Rough figures, taken from calculations and perturbed at random.

What does approximate r2SCAN+rVV10 with HSE06 band edges give for the valence offset (film less substrate) of Cmc21 Zn2PN3(100) on P41212 SiO2(101)? 2.55 eV.
Based on approximate DFT-r2SCAN, the vacancy formation energy for Ru migration by the vacancy mechanism in Ir (Fm-3m, fcc, on Ir's site, paired with a vacancy of Ir) is estimated at about 1.7 eV.
For the hole barrier from the first layer into the second for the In0.9375Ga0.0625As0.6875P0.3125/InAs0.5P0.5 heterojunction on GaSb(001), the approximate HSE06 + SOC value is about -0.1 eV.
The approximate DFT-HSE06 prediction for the metastable transition level below conduction band (+3/+2) of a pair made of a missing oxygen atom and an interstitial hydrogen atom (v_O–H_i) in hexagonal lanthanum oxide is 1.7 eV.
Note on MgPdF6(0001) [R-3] with a Tl2O(0001) [R-3m] overlayer: work of separation with approximate r2SCAN+rVV10 is 1.32 J/m².
Going by approximate DFT-r2SCAN, the conduction band offset (Si0.5Ge0.5 less Si) for the interface of Si0.5Ge0.5 grown on (001) silicon (remark: the alloy is an ordered stand-in) should be 0.2 eV.
With approximate DFT-r2SCAN, the segregation energy (from the interior of AlAs) for Sn in place of Al or Ga at the interface of AlAs on GaAs(001) (0.78×10¹⁴ per cm²) is about -0.05 eV.
If you need the segregation energy (from the interior of Ge) for the Ge/Si(110) heterostructure with an interfacial Ge or Si atom replaced by Tl (0.8×10¹⁴ per cm²), approximate DFT-r2SCAN gives 0.0 eV.
For the segregation energy (from the interior of GaAs) for O replacing As at the interface between In0.25Ga0.75As and the GaAs(001) substrate (1.56×10¹⁴ per cm²), the approximate DFT-HSE06 value is about -0.4 eV.
Method: approximate DFT-r2SCAN; property: segregation energy (from the interior of Si); structure: Sb in place of Ge or Si at the interface of Si0.5Ge0.5 on Si(110) (1.19×10¹⁴ per cm²) (remark: the alloy is an ordered stand-in); value: about 0.01 eV.
The approximate r2SCAN (VASP, relaxed) functional places the segregation energy from the bulk for the Ga-for-Si substitution at plane 3, site 1 (4-fold coordinated by Si) in a-Ti0.50Si0.50-on-Si contact sample 17 at about -0.4 eV.
The approximate r2SCAN+rVV10 with HSE06 band edges result for the valence offset (film less substrate) of R-3m YOF(0001) on Fm-3m BaS(100) is about -1.6 eV.
With approximate DFT-HSE06, the transition level above valence band (+1/0) for a zinc dopant on an aluminum site (ZnAl) in aluminum nitride is -0.37 eV.
